amorphous SiO$_2$/HfO$_2$ stack with an oxide layer whose cations are 50% thulium and 50% strontium; ML-DFT-r2SCAN (remark: a learned potential made the glass; this method failed a lab check; the HfO2 is largely crystalline); threshold shift: -0.763 V
a-SiO$_2$/a-HfO$_2$ heterostructure with a ternary oxide interlayer of 50 cation% P and 50 cation% Zr at a cation sheet density of 3.6×10¹⁴ cm⁻²; ML-DFT-r2SCAN (remark: a learned potential made the glass; this method failed a lab check; the HfO2 is largely crystalline); threshold shift: -0.293 V